Estimated by a model fitted to DFT

Fm-3m NdSe(100) on Fm-3m TiC(100) by ML-r²SCAN+rVV10 => work of interfacial separation 1.59 J m⁻²
body-centered cubic V(110)/trigonal Li2CeP2(0001) by ML-r²SCAN+rVV10 (remark: this method failed a lab check: work of separation) => work of interfacial separation 2.25 J m⁻²
rhombohedral Ti8C5(01-12)/pyrite-type PtAs2(100) by ML-r²SCAN+rVV10 (remark: this method failed a lab check: work of separation) => work of interfacial separation 2.56 J m⁻²
half-Heusler LiAlGe(110)/monoclinic As2S3(010) by ML-r²SCAN+rVV10 => work of interfacial separation 0.8 J m⁻²
cubic SrHg(100)/hexagonal Pt2Si3(10-10) by ML-r²SCAN+rVV10 => work of interfacial separation 2.19 J m⁻²
cubic BaMoO3(110)/tetragonal TlInSe2(211) by ML-r²SCAN+rVV10 (remark: this method failed a lab check: work of separation) => work of interfacial separation 0.84 J m⁻²
P4/mmm TiAl(101) on P63/mcm Ti5Si3(0001) by ML-r²SCAN+rVV10 => work of interfacial separation 3.54 J m⁻²
hexagonal Ru7B3(11-20)/rutile-type RuO2(110) by ML-r²SCAN+rVV10 => work of interfacial separation 2.85 J m⁻²